TlIrBr₆ (#114) by ML-r2SCAN+rVV10 shifted to the HSE06 gap -> RI at 589 nm 2.61
MoS₇F₄₈ (#229) by ML-r2SCAN shifted to the HSE06 gap -> RI at 589 nm 1.43
C₁₆H₂₀Gd₂O₂₀S₂ (#2) by ML-r2SCAN+rVV10 shifted to the HSE06 gap -> coefficient of direct absorption for 589 nm light 0.0 per μm
C3H16F7N (I-4m2) by ML-r2SCAN -> bulk modulus B 13 GPa
Ni₂O(AsO₄) (#141) by ML-r2SCAN+U -> maximum local moment m_max 1.59 Bohr magnetons
Ba₃IrAu (#11) by ML-r2SCAN -> reflectance dip wavelength 483 nm
CeCo₂Ga (#10) by ML-r2SCAN -> density ρ 8.10 g/cm3
Hf₃Ir (#67) by ML-r2SCAN -> lowest of the three principal unscreened plasma energies 2.56 eV
magnesium bromide (0001)/HfSiS(001) junction by ML-r2SCAN+rVV10 -> d_min (film–substrate) 3.60 angstrom
PdPtGa₂ (#11) by ML-r2SCAN -> visible light transmittance of a 10 nm film 25.6 %
MnCr₂Ir₃ (#65) by ML-r2SCAN -> interband part of Im ε(ω) at a photon energy of 1.25 eV 43.9
praseodymium dihydride (110)/zirconium triselenide (001) junction by ML-r2SCAN+rVV10 -> interfacial dipole shift -3.24 eV
Ni₆TlGe (#123) by ML-r2SCAN -> ε2 at 633 nm 21.3
Ti₅Si₄(101)/SrGeTeO₆(0001) junction by ML-r2SCAN+rVV10 -> d_min (film–substrate) 1.86 angstrom
LiMgNbO₄ (#1) by ML-r2SCAN -> maximum ωLO(Γ) 868 cm-1
Mg2MnTaO6 (P1), at 300 K by ML-r2SCAN+U -> median vg (heat carriers) 3.58 km s⁻¹